# Properties predicted by machine learning for known or invented materials (not simulated directly)

| compound | symmetry | method | predicted energy gap [eV] |
|---|---|---|---|
| BaSrBeFeSi2 | P6_3/mmc, hexagonal | ML-r2SCAN | 0.00 |
| VTe2Se7 | C2/m, monoclinic | ML-r2SCAN+rVV10 | 0.00 |
| Y2TiAl2Si | R3m, rhombohedral | ML-r2SCAN | 0.00 |
| La2ScZrN4 | P-3m1, trigonal | ML-r2SCAN | 0.00 |